ML-r2SCAN meta-GGA predicts that Zr3NiPt2ZnAu2 (Amm2) has an ε″ (interband, 3 eV) of 14.7.

ML-r2SCAN + spin-orbit coupling gives trigonal PbCoCr$_{2}$O$_{8}$ (P-3m1) a SOC-induced conduction-band spin splitting of 0.0 meV.

ML-r2SCAN meta-GGA gives ZrNiIn2 (Cmcm) a reflectivity (550 nm) of 49.6 %.

ML-r2SCANh gives tetragonal Ag$_{2}$HgSiSe$_{4}$ (I-42m) an estimated smallest direct band-gap energy E$_{g}$,dir of 0.93 eV.